* Y-Hf-Au compound YHf3Au3 [#10]: ML-r2SCAN estimated bandgap energy 0.0 eV
* (1 0 0) Au2SiS3 surface [#64]: ML-r2SCAN+rVV10 E_vac − E_VBM 6.0 eV
* Nb-W compound NbW2 [#227], V_W migration, path: the easiest: ML-r2SCAN on a learned potential's paths migration barrier 1.9 eV
* Ba-Rh-Zn compound Ba3Rh4Zn4 [#217]: ML-r2SCAN Drude plasma frequency 1.9 eV
* amorphous Hf47Y28Si25 oxide: ML-r2SCAN+rVV10 (remark: a learned potential made the glass) E 116 GPa
* C12H24Br2CaN6O7 [#5]: ML-r2SCAN+rVV10 hole effective mass 9 m₀
* CuPd (110)–rock salt-structured CaO (001) interface: ML-r2SCAN+rVV10 (remark: this method failed a lab check) W_sep 1.1 J/m^2
* TeSe5 [#5], nitrogen substituting for selenium: ML-r2SCAN+rVV10 with HSE06 band edges (remark: further charges may be stable) (1-/0) CTL above the VBM 0.5 eV
* Zr-Rh-Ga compound ZrRh2Ga5 [#139]: ML-r2SCAN modulus of rigidity (G) 70 GPa
* Ru2S3F3 [#148]: ML-r2SCAN (remark: without LO-TO splitting) top zone-centre optical mode 533 cm-1
* a-SiO2/a-HfO2 (Ga oxide layer, 10.9×10¹⁴ cations cm⁻²): ML-r2SCAN (remark: a learned potential made the glass; this method failed a lab check; the HfO2 is largely crystalline) shift in threshold voltage 0.13 V
* Mg6TiAg5 [Pmm2]: ML-r2SCAN estimated bandgap energy 0.0 eV
* InAlSi2S6 [#140]: ML-r2SCAN conduction-band effective mass 0.8 m₀
* Eu2NiPdPt [P3m1]: ML-r2SCAN modulus of rigidity (G) 29 GPa
* takedaite (Ca3(BO3)2), (10-10) facet: ML-r2SCAN+rVV10 E_vac − E_VBM 5.5 eV
* YPd3 on InAlAs2 (001): ML-r2SCAN with HSE06 band edges (remark: this method failed a lab check) n-SBH 0.5 eV
* ScAlAsP [#186]: ML-r2SCAN estimated bandgap energy 0.6 eV
* RaSr6Mn5Se2O24 [#143], at 300 K: ML-r2SCAN+U isotopically pure κph 2.1 W m⁻¹ K⁻¹
* magnesium iodide MgI2 [#164]: ML-r2SCAN+U modulus of rigidity (G) 8 GPa
* InTeS2 [P1]: ML-r2SCAN+rVV10 estimated bandgap energy 0.8 eV
* Y-Sc-Fe compound YScFe10 [#47]: ML-r2SCAN Drude plasma frequency 4.0 eV
* NaSbSeS [#160], antisite selenium on the sodium sublattice, in the growth that favours it most: ML-r2SCAN with HSE06 band edges (remark: further charges may be stable) formation energy for EF in the middle of the band gap 1.1 eV
* Mn(PoO3)2 [#14]: ML-HSE06 electronic contribution to the dielectric constant 5.7
* Y-Ni-Cu compound Y2Ni5Cu5 [#47]: ML-r2SCAN bulk elastic modulus 145 GPa
* (1 0 0) La4Sc2Zn4In3Ru surface [#64]: ML-r2SCAN work function 3.4 eV
* Ba2NiPoO6 [#12], pair of Ba_Po and Po_Ba antisite defects, charge: 0: ML-r2SCAN+U defect formation energy E_form of a closely spaced antisite pair 5.2 eV
* Al3Sc (111)–Al2O3 (01−12) (corundum type) interface: ML-r2SCAN+rVV10 with HSE06 band edges n-SBH 3.5 eV
* Si43N37O20 glass (at.%, 2.466 g/cm3): ML-r2SCAN+rVV10 (remark: a learned potential made the glass) E 186 GPa
* magnesium nickel nitride MgNi5N2 [#71], (1 1 0) facet: ML-r2SCAN r²SCAN adsorption energy of O -0.5 eV
* MnAl2Se3S [#1]: ML-r2SCAN conduction-band effective mass 2.2 m₀
* Ba-Al compound Ba3Al [#221]: ML-r2SCAN (remark: without LO-TO splitting) top zone-centre optical mode 136 cm-1
* Hf [P63/mmc], dilute Fe solute: ML-r2SCAN solution energy relative to the elemental solute 1.1 eV